Approximate values from a learned model for possibly hypothetical materials (not first-principles results)

Formula & Space group & Functional & Remark & Minimum lattice thermal conductivity [W m⁻¹ K⁻¹] \\
\hline
SrCa3Ge2 & Pmc21 & ML-r2SCAN & - & 0.575 \\
Sc2RuGe2 & C2/m & ML-r2SCAN & probably metallic, and in good metals electrons carry most of the heat & 0.95 \\